ML-r2SCAN+rVV10 predicts that SnSe₂ monolayer/Mo(110) has an unrelaxed work of separation W_sep of 6.36 J/m2.
ML-r2SCAN+rVV10 gives YB-terminated aluminium diboride-type YB₂(112̄1) covered by Y(0001) (remark: this method failed a lab check) a work of separation of 2.69 J/m2.
ML-r²SCAN predicts that Zr₃ScTi₂B₄ (P4/mbm, No. 127) has an estimated band-gap energy of 0.00 eV.
ML-r²SCAN gives ScTaFeGa (P4mm) a formation enthalpy of -0.24 eV/atom.
ML-r²SCAN predicts that a neutral missing N atom in BeZrN₂ (Fd3̄m, No. 227) (nitrogen chemical potential at its upper limit) has a defect formation energy of 2.74 eV.
ML-HSE06 + spin-orbit coupling predicts that Al0.125Ga0.875P/GaAs0.0625P0.9375 on GaAs(001) (remark: this method failed a lab check) has a conduction band offset (second layer relative to the first layer) of 0.04 eV.
ML-r²SCAN predicts that a dilute solid solution of ruthenium in niobium (Fm3̄m, No. 225) has a heat of solution with respect to the pure elemental solute of -1.04 eV.
ML-r²SCAN predicts that ZnScON (Pna2₁, No. 33) (temperature: 300) has an isotropic average of the lattice thermal conductivity tensor at 300 K without isotopic disorder (phonon Boltzmann equation, r2SCAN meta-GGA) of 13.6 W/(m·K).
ML-r²SCAN gives Sr₃AlAs₃(101) (Pnma, No. 62) a surface energy σ of 0.62 J/m2.
ML-r²SCAN predicts that Al₂O₃ with a Pt₃Ta metal gate, interfacial oxygen 4.5 nm⁻² (remark: a learned potential made the glass; this method failed a lab check) has a gate electrode EWF of 5.47 eV.
ML-r²SCAN predicts that Al₂O₃ with a largely disordered Sc₃Ru metal gate, interfacial oxygen 7 nm⁻² (remark: a learned potential made the glass) has an unrelaxed work of separation of 3.20 J/m2.
ML-r²SCAN gives amorphous As43Y35La22 oxynitride with 33% N (remark: a learned potential made the glass) an energy of formation of -2.38 eV/atom.